| Crystal | Space group | Case | Theory | Remark | Result |
|---|---|---|---|---|---|
| WP2 on AlGaAs2(001) | - | - | ML-r²SCAN | - | interfacial energy σ 1.5 J m-2 |
| PrY3O6 | Ia-3 | (210) surface | ML-r²SCAN | 4f levels left out | valence band maximum below the vacuum level 4.9 eV |
| Pb5GeSe6 | C2/m | - | ML-r2SCAN+rVV10 | - | effective hole mass 0.14 m₀ |
| AlGaSb₂(110) with a LaPd₃ overlayer | - | - | ML-r2SCAN with HSE06 band edges | this method failed a lab check | n-type barrier height 0.4 eV |